# Surrogate-model predictions for real and hypothetical materials (not first-principles results)

ML-DFT-r2SCAN predicts that the (100) surface of MgSrO2 (P21/c) (from the bulk band edges) has a valence band maximum below the vacuum level of 4.61 eV.

ML-DFT-HSE06 predicts that the (001) surface of ErPSe (Pnma) (from the bulk band edges) (remark: 4f levels left out) has a valence band maximum below the vacuum level of 5.77 eV.

ML-DFT-HSE06 gives the (10-1) surface plane of monoclinic Al2HMoO13Si3Zr2 (P21/m, #11) (from the bulk band edges) a valence band maximum below the vacuum level of 5.29 eV.

ML-DFT-HSE06 predicts that the (102) surface of CaMg6MnO8 (P4/mmm) (from the bulk band edges) has a valence band maximum below the vacuum level of 3.91 eV.